Machine-learning estimates, not calculations

ML-estimated HSE06 gives the C interstitial with charge 0 in SnO2 (rutile) a migration enthalpy of 1.71 eV.